Machine-learning estimates, not calculations

Calculations on a HfB₂(112̄0) [P6/mmm]/C(0001) [P6₃/mmc] junction with estimated r²SCAN+rVV10 yield a work of separation of 0.65 J/m².

With estimated r²SCAN+rVV10, we obtain for a Ru₅Si₃(010) [Pbam]/VIr₃(100) [Pm3̄m] junction a work of separation of 5.6 J/m².

With estimated r²SCAN+rVV10, we obtain for a CuAu(110) [P4/mmm]/Bi(0001) [R3̄m] junction a work of separation of 1.16 J/m².

With estimated r²SCAN+rVV10, we obtain for Pm-3m SrTl(110) on I4/mmm K2MgH4(001) (remark: this method failed a lab check: work of separation) a work of separation of 0.37 J/m².

Calculations on an InGaO₃(0001) [P6₃/mmc]/GeSb₂Te₄(0001) [R3̄m] junction with estimated r²SCAN+rVV10 yield a work of separation of 0.33 J/m².

With estimated r²SCAN+rVV10, we obtain for a Si₂N₂O(100) [Cmc2₁]/MgTiO₃(011̄2) [R3̄] junction a work of separation of 3.19 J/m².

Calculations on a TiAl₃(112) [I4/mmm]/NbGe₂(101̄1) [P6₂22] junction with estimated r²SCAN+rVV10 yield a work of separation of 2.56 J/m².

Calculations on a Cu₂SnTe₃(010) [Imm2]/Pt₂B(0001) [P6₃/mmc] junction with estimated r²SCAN+rVV10 yield a work of separation of 1.69 J/m².

Calculations on Cmcm ScSi(010) on Fd-3m YPt2(100) with estimated r²SCAN+rVV10 yield a work of separation of 2.88 J/m².

Calculations on R-3c Al2O3(01-12) on P212121 ZnO2H2(101) with estimated r²SCAN+rVV10 yield a work of separation of 1.4 J/m².

With estimated r²SCAN+rVV10, we obtain for an YSi₂(001) [I4₁/amd]/Ni₃Si(100) [Pm3̄m] junction a work of separation of 4.42 J/m².

Calculations on Fm-3m ThSe(100) on Pnma BaCu2Se2(100) with estimated r²SCAN+rVV10 (remark: this method failed a lab check: work of separation) yield a work of separation of 1.4 J/m².